Surrogate-model predictions

compound, functional, work of separation [J/m²]
Fd-3m LuIr2(100) on P63/mmc RhTe(10-10), ML-estimated r2SCAN+rVV10, 2.16